Estimates, from a fitted model

Columns: ML-estimated average atomic volume [Å³/atom]; ML-estimated thermal conductivity [W/(m K)]; ML-estimated melting point [kelvin]
Gd2CoO4: 13.0, 2.78, 2104
BaNbF7 (P21/m): 14.5, 1.49, 882
CdH₁₀C₃SeN₂O₂: 10.0, 1.25, 503
C2 F6 Mn1 Sb1 Se2: 18.3, 1.16, 567
Na4MgMo3O12: 14.1, 2.07, 1098
Bi2 Mn1 S5 Tl2 (Pnma, orthorhombic): 25, 0.56, 996
C3 Dy1 Ga3: 13.2, 8.8, 1676
H₉C₇SeSNF₂ (P1̄, triclinic): 11.0, 1.48, 414
As2 Au1 Cd1 Pr1: 23, 1.20, 1300
RbLiAlCl6: 26, 0.84, 571
I6 Se1 Tl2: 38, 0.433, 557
MnInIr2 (Fm-3m): 15.3, 20.6, 1837
Cr₀.₅₂Mo₀.₄₈B₂: 8.2, 37.1, 2349
BaLaB5O10 (P21/c): 11.4, 2.87, 1373
Br3 La3 Pd1: 31, 0.70, 1225
DySb₂H₁₅C₅Cl₄: 13.9, 1.23, 430
VW2O8: 15.3, 2.92, 1494
As3 Ba3 O1 Ta1: 30, 1.12, 1725
Ba2 O6 Sc2 Sr1 (C2/m, monoclinic): 16.0, 1.96, 2076
K3 S2: 30, 1.57, 1049
Cu2LaVO6: 12.6, 1.95, 1489
Cl2 Cs1 N1 O3 Zn1: 22, 0.91, 619
Fe2 K4 Li2 O5: 15.9, 1.82, 1121
YAu3: 19.3, 37.2, 1560